Surrogate-model predictions

Within ML-estimated r²SCAN+rVV10, P4/mmm TiAlN2(110) [rock salt (100)] on Fm-3m ZrC(100) is found to have an interfacial work of separation of 1.6 J m⁻². MoO2 (001) [P42/mnm] deposited on BaTe (100) [Fm-3m] was studied in ML-estimated r²SCAN+rVV10 (remark: this method failed a lab check: work of separation), where its interfacial work of separation equals 1.3 J m⁻². TiSb2 (110) [I4/mcm] deposited on ZnO2H2 (010) [P212121] was studied in ML-estimated r²SCAN+rVV10 (remark: this method failed a lab check: work of separation), where its interfacial work of separation equals 1.2 J m⁻². Ag (111) [Fm-3m] deposited on BaAl2O4 (10-10) [P6322] was studied in ML-estimated r²SCAN+rVV10 (remark: this method failed a lab check: work of separation), where its interfacial work of separation equals 0.93 J m⁻². Within ML-estimated r²SCAN+rVV10, BaNiF6 (11-20) [R-3m] deposited on ZnSb2O6 (100) [P42/mnm] is found to have an interfacial work of separation of 0.39 J m⁻². ErMg (110) [Pm-3m] deposited on NaScO2 (10-11) [R-3m] was studied in ML-estimated r²SCAN+rVV10 (remark: this method failed a lab check: work of separation), where its interfacial work of separation equals 1.29 J m⁻². YIr2 (100) [Fd-3m] deposited on Cu (111) [Fm-3m] was studied in ML-estimated r²SCAN+rVV10, where its interfacial work of separation equals 3.21 J m⁻². P4/nmm NdOBr(001) on P-3m1 SrZn2As2(10-11) was studied in ML-estimated r²SCAN+rVV10, where its interfacial work of separation equals 0.3 J m⁻².